Y5Ti3Pd13Rh (Cmcm, no. 63) by ML-r²SCAN -> bulk modulus B0 137 GPa